Estimates, from a fitted model

For each compound: ML-estimated Young's modulus [GPa]; ML-estimated Debye characteristic temperature [kelvins]
TaZn2: 230, 357
Fe<sub>3</sub>BiOF<sub>7</sub>: 79, 329
AlFe<sub>3</sub>O: 240, 509
Gd2Sn2Se7: 60, 203
Ti<sub>0.06</sub>Mn<sub>0.94</sub>O<sub>2</sub>: 230, 656
Yb2Eu2Lu2Si6O21: 170, 454
BC<sub>3</sub>Sc<sub>3</sub>: 170, 591
Cr<sub>0.6</sub>Cu<sub>0.4</sub>: 180, 437